Estimates, from a fitted model

Table. ML-estimated formation enthalpy [eV per atom].
Na3H2 = -0.20
Ag17La2 = -0.13
SeF4 = -1.68
orthorhombic SmYbO3 (Pnma) = -3.77
KSiCoF7 (Pmna) = -3.08
InCl3 = -1.40
K2CdBr4 = -1.66
As3Se5 = -0.16